{"formula": "Dy3CuGeS7", "sg": "P63", "case": "vacancy on the Ge sublattice, Δμ at the growth limit of lowest defect ΔHf", "xc": "ML-r2SCAN with HSE06 band edges", "remark": "further charges may be stable", "ΔHf (EF = E_VBM + Eg/2) [eV]": 2.83}
{"formula": "CdZn3Te4", "sg": "P-43m", "case": "In substituting for Cd, Δμ at the growth limit of lowest defect ΔHf", "xc": "ML-r2SCAN+rVV10 with HSE06 band edges", "remark": "further charges may be stable", "ΔHf (EF = E_VBM + Eg/2) [eV]": 0.21}
{"formula": "Ca2AgO3", "sg": "C2/c", "case": "vacancy on the Ca sublattice, Δμ at the growth limit of lowest defect ΔHf", "xc": "ML-r2SCAN with HSE06 band edges", "remark": "further charges may be stable", "ΔHf (EF = E_VBM + Eg/2) [eV]": 1.80}
{"formula": "hexagonal Mg3BN3", "case": "Si substituting for B, Δμ at the growth limit of lowest defect ΔHf", "xc": "ML-r2SCAN with HSE06 band edges", "remark": "further charges may be stable", "ΔHf (EF = E_VBM + Eg/2) [eV]": 3.35}
{"formula": "Ti7ZrO16", "sg": "P1", "case": "Cr on Ti's site, in the growth that favours it most", "xc": "ML-r2SCAN with HSE06 band edges", "remark": "further charges may be stable", "ΔHf (EF = E_VBM + Eg/2) [eV]": 0.31}
{"formula": "CuMg2GaS4", "sg": "I-4", "case": "Mg vacancy, in the growth that favours it most", "xc": "ML-r2SCAN with HSE06 band edges", "remark": "further charges may be stable", "ΔHf (EF = E_VBM + Eg/2) [eV]": 0.80}
{"formula": "HgSe", "sg": "P3221", "case": "In substituting for Hg, Δμ at the growth limit of lowest defect ΔHf", "xc": "ML-r2SCAN+rVV10 with HSE06 band edges", "remark": "further charges may be stable", "ΔHf (EF = E_VBM + Eg/2) [eV]": 0.10}
{"formula": "Ba3P6O6N8", "sg": "P-3", "case": "H in an interstitial position, Δμ at the growth limit of lowest defect ΔHf", "xc": "ML-r2SCAN with HSE06 band edges", "remark": "further charges may be stable", "ΔHf (EF = E_VBM + Eg/2) [eV]": 1.74}
{"formula": "Li2PdO2", "sg": "Immm", "case": "N on O's site, in the growth that favours it most", "xc": "ML-r2SCAN with HSE06 band edges", "remark": "further charges may be stable", "ΔHf (EF = E_VBM + Eg/2) [eV]": 2.90}
{"formula": "Sc4C3", "sg": "I-43d", "case": "Zn substituting for Sc, Δμ at the growth limit of lowest defect ΔHf", "xc": "ML-r2SCAN with HSE06 band edges", "remark": "further charges may be stable", "ΔHf (EF = E_VBM + Eg/2) [eV]": 1.34}
{"formula": "RaAg2Sn5Te6Se4", "sg": "P1", "case": "vacancy on the Se sublattice, Δμ at the growth limit of lowest defect ΔHf", "xc": "ML-r2SCAN+rVV10 with HSE06 band edges", "remark": "further charges may be stable", "ΔHf (EF = E_VBM + Eg/2) [eV]": 1.00}
{"formula": "CuInSiS4", "sg": "I-4", "case": "Tm substituting for In, Δμ at the growth limit of lowest defect ΔHf", "xc": "ML-r2SCAN with HSE06 band edges", "remark": "further charges may be stable", "ΔHf (EF = E_VBM + Eg/2) [eV]": 0.84}
{"formula": "AgCuAl2S4", "sg": "I-42m", "case": "Cu vacancy, in the growth that favours it most", "xc": "ML-r2SCAN+rVV10 with HSE06 band edges", "remark": "further charges may be stable", "ΔHf (EF = E_VBM + Eg/2) [eV]": -0.45}
{"formula": "CuGeTeO6", "sg": "C2/c", "case": "vacancy on the O sublattice, Δμ at the growth limit of lowest defect ΔHf", "xc": "ML-r2SCAN with HSE06 band edges", "remark": "further charges may be stable", "ΔHf (EF = E_VBM + Eg/2) [eV]": 1.46}
{"formula": "Sr2ScGaO5", "sg": "I-4", "case": "Ru on Sr's site, in the growth that favours it most", "xc": "ML-r2SCAN with HSE06 band edges", "remark": "further charges may be stable", "ΔHf (EF = E_VBM + Eg/2) [eV]": 2.51}
{"formula": "Sr2SnO4", "sg": "Ama2", "case": "O antisite on the Sn site, Δμ at the growth limit of lowest defect ΔHf", "xc": "ML-r2SCAN+rVV10 with HSE06 band edges", "remark": "further charges may be stable", "ΔHf (EF = E_VBM + Eg/2) [eV]": 4.24}
{"formula": "Na3PoF", "sg": "Pm-3m", "case": "Se in an interstitial position", "xc": "an ML model of the study of a defect (r2SCAN+rVV10, against HSE06's band edges, with one trapped carrier's self-interaction removed)", "remark": "further charges may be stable", "defect formation energy (DFE) with EF at the center of the band gap, under defect-favoring growth conditions [eV]": 2.38}
{"formula": "TeSe2", "sg": "R-3m", "case": "F on Te's site, in the growth that favours it most", "xc": "ML-r2SCAN+rVV10 with HSE06 band edges", "remark": "further charges may be stable", "ΔHf (EF = E_VBM + Eg/2) [eV]": 0.67}
{"formula": "As2Te3", "sg": "R-3m", "case": "H in an interstitial position", "xc": "an ML model of the study of a defect (r2SCAN+rVV10, against HSE06's band edges)", "remark": "further charges may be stable", "defect formation energy (DFE) with EF at the center of the band gap, under defect-favoring growth conditions [eV]": 1.48}
{"formula": "Sr2GaSiAs", "sg": "P21/m", "case": "vacancy on the Si sublattice, Δμ at the growth limit of lowest defect ΔHf", "xc": "ML-r2SCAN+rVV10 with HSE06 band edges", "remark": "further charges may be stable", "ΔHf (EF = E_VBM + Eg/2) [eV]": 1.59}
{"formula": "Sc3Fe5O12", "sg": "Ia-3d", "case": "H in an interstitial position, Δμ at the growth limit of lowest defect ΔHf", "xc": "ML-r2SCAN with HSE06 band edges", "remark": "further charges may be stable", "ΔHf (EF = E_VBM + Eg/2) [eV]": 0.56}
{"formula": "Sr7RhRu8F48", "sg": "P1", "case": "vacancy on the Ru sublattice, Δμ at the growth limit of lowest defect ΔHf", "xc": "ML-r2SCAN with HSE06 band edges", "remark": "further charges may be stable", "ΔHf (EF = E_VBM + Eg/2) [eV]": 3.13}
{"formula": "GaAlF6", "sg": "R-3", "case": "Sn substituting for Ga, Δμ at the growth limit of lowest defect ΔHf", "xc": "ML-r2SCAN with HSE06 band edges", "remark": "further charges may be stable", "ΔHf (EF = E_VBM + Eg/2) [eV]": -0.37}
{"formula": "La2MgZnS5", "sg": "Cmc21", "case": "Li substituting for Zn, Δμ at the growth limit of lowest defect ΔHf", "xc": "ML-r2SCAN+rVV10 with HSE06 band edges", "remark": "further charges may be stable", "ΔHf (EF = E_VBM + Eg/2) [eV]": 0.11}